Neural-network predictions for possibly hypothetical materials

* triclinic Sc3AuO6 [P-1, triclinic], at 300 K: ML-r2SCAN kL (no isotope scattering) 8 W/mK
* monoclinic In2P2O7 [P21/c, monoclinic], at 300 K: ML-r2SCAN+U kL (no isotope scattering) 0.8 W/mK
* PS3 [C2/m], at 300 K: ML-r2SCAN+rVV10 kL (no isotope scattering) 1.7 W/mK
* tetragonal SiVO4 [I41md, tetragonal], at 300 K: ML-r2SCAN+U kL (no isotope scattering) 22 W/mK